Machine-learning estimates for real and hypothetical materials:

a-Ge₂₁As₁₈Se₂₃S₃₈ (at.%)
functional: ML-r²SCAN+D3
remark: a learned potential made the glass
formation energy: -0.16 eV/atom

ordered Ga₀.₇₅Sc₀.₂₅N (Cm, #8), Mn on the Ga site (Mn_Ga)
functional: an ML model of the study of a defect (r²SCAN, against HSE06's band edges, with one trapped carrier's self-interaction removed)
remark: further charges may be stable
defect's formation energy in mid-gap, under the growth that favours it: 0.92 eV

B₄Ga₃LaO₁₂ (R32, #155)
functional: ML-r²SCAN+rVV10
static dielectric constant: 13.0

amorphous SiO2/HfO2 with an oxide layer of 50% La and 50% Zr, at 10.9×10¹⁴ cations/cm²
functional: ML-r2SCAN
remark: a learned potential made the glass; this method failed a lab check; the HfO2 is largely crystalline
threshold shift: -0.400 V

Bi₂Li₂O₆Pt (C2, #5)
functional: ML-HSE06
predicted band gap: 2.64 eV

CoO₆Pr₂Ti (P2₁/c, #14)
functional: ML-r²SCAN+U
formation energy: -3.22 eV/atom

BaC₂MnO₆(0001) (R-3, #148), from the bulk band edges
functional: ML-HSE06
ionization potential: 4.90 eV

GeInRh (P-62m, #189)
functional: ML-r2SCAN
plasma frequency: 4.54 eV

ScCu/Cd₂SeTe(001) stack
functional: ML-r²SCAN with HSE06 band edges
remark: this method failed a lab check
electron barrier: -0.18 eV

Mg(0001)/Ag₃PS₄(010) contact
functional: ML-r²SCAN+rVV10 with HSE06 band edges
remark: this method failed a lab check
electron barrier: 0.96 eV

amorphous SiO2/HfO2 with an oxide layer of 50% Al and 50% Ba
functional: ML-r2SCAN
remark: a learned potential made the glass; this method failed a lab check; the HfO2 is largely crystalline
threshold shift: -0.737 V

PbZrO₃/Ba₀.₅Pb₀.₅HfO₃ heterojunction, strained to SrTiO₃ (001)
functional: an ML model of a dielectric-dependent hybrid + SOC
remark: this method failed a lab check
electron barrier from the first layer into the second: 0.30 eV

MgB₄(001) with an AgGaSe₂(103) overlayer
functional: ML-r²SCAN+rVV10 with HSE06 band edges
valence offset (film less substrate): -1.10 eV

amorphous Ti55La45 oxynitride with 5% N
functional: ML-r2SCAN
remark: a learned potential made the glass
static dielectric constant: 25.7

crystalline Co/HfSiO₄ interface
functional: ML-r2SCAN
remark: a learned potential made the glass; this method failed a lab check
effective work function: 4.66 eV

Nd₂O₂Se(01-11)/t-ZrO₂(101) interface, lattice match 3
functional: ML-r²SCAN+rVV10
remark: this method failed a lab check
work of separation: 1.43 J/m²

MgCd2ZnSe4 (I-4), Mn on Zn's site
functional: ML-HSE06
remark: further charges may be stable
transition level above valence band (+1/0): 0.01 eV

CaGaMnSn (R3m, #160)
functional: ML-r2SCAN
plasma frequency: 2.97 eV

Mg5Te4Se (I4/mmm), Te vacancy, in the growth that favours it most
functional: ML-r²SCAN+rVV10 with HSE06 band edges
remark: further charges may be stable
formation energy with Fermi level in mid gap: 0.17 eV

Ag₂As₂Ba₆Bi₃Ge₆ (P4/mbm, #127)
functional: ML-PBEsol
bulk modulus: 43.2 GPa

Al3H7S (P3m1), (0001) surface
functional: ML-r²SCAN+rVV10
surface energy: 0.10 J/m2

AuRhTi₆ (Pm-3, #200)
functional: ML-r2SCAN
formation energy: -0.41 eV/atom

ClErO (P4/nmm, #129)
functional: ML-r²SCAN+rVV10
mean lattice thermal conductivity with one isotope of each element at 300 K by the Boltzmann equation in r2SCAN: 5.9 W/(m K)

Mg₂O(0001) (P-3, #147)
functional: an ML model of the study of adsorption in HSE06+D4 (starting from r²SCAN's structures)
adsorption energy of Cl by HSE06+D4: -2.43 eV

interface between CoAl(110) and SiO₂(111) (α-cristobalite structure)
functional: ML-r²SCAN+rVV10
remark: this method failed a lab check
work of separation: 0.75 J/m²

CuMnZn₆ (P4/mmm, #123)
functional: ML-r2SCAN
bulk modulus: 104 GPa

ordered CuTe₀.₇₅S₀.₂₅ (Pmm2, #25)
functional: ML-r²SCAN+rVV10
shear modulus: 13.2 GPa

HfPd₇Sc₂Zn₂ (Pm, #6)
functional: ML-r²SCAN+rVV10
bulk modulus: 154 GPa

solid solution of tin in tantalum at a temperature of 900 K
functional: ML-r2SCAN
free energy of segregation to grain boundaries: -0.43 eV

MnPt(001)/Sc₄C₃(100) contact
functional: ML-r²SCAN+rVV10 with HSE06 band edges
remark: this method failed a lab check
electron barrier: 0.76 eV

Cl₂CrO₂ (P2₁/c, #14)
functional: ML-r²SCAN+rVV10
bulk modulus: 12.2 GPa

crystalline AgIr on amorphous HfO2
functional: ML-r2SCAN
remark: a learned potential made the glass; this method failed a lab check
effective work function: 4.64 eV